Estimates for ideal, clean interfaces

Compound & Theory & Remark & Work of interfacial separation [J/m²] \\
\hline
Fm-3m ErSb(100) on Fd-3m Ti2C(100) & estimated r2SCAN+rVV10 & - & 2.2 \\
B(101̄1) covered by NdB₆(111) & estimated r2SCAN+rVV10 & this method failed a lab check: work of separation & 2.4 \\
I4/mcm Cr5B3(001) on P-3m1 CaMg2As2(0001) & estimated r2SCAN+rVV10 & this method failed a lab check: work of separation & 2.1 \\
Pnma SrRuO3(010) on Pm-3m Sr3SnO(100) & estimated r2SCAN+rVV10 & - & 3 \\
SrZn₂P₂(101̄1) covered by Bi₂In₄S₉(100) & estimated r2SCAN+rVV10 & - & 0.4 \\
NiAl(111) covered by MoB₂(101̄1) & estimated r2SCAN+rVV10 & - & 4.4 \\
Ba₅Nb₄O₁₅(0001) covered by Ti₂O(0001) & estimated r2SCAN+rVV10 & this method failed a lab check: work of separation & 2.3 \\
Ag(111) covered by PtSe₂(0001) & estimated r2SCAN+rVV10 & - & 1 \\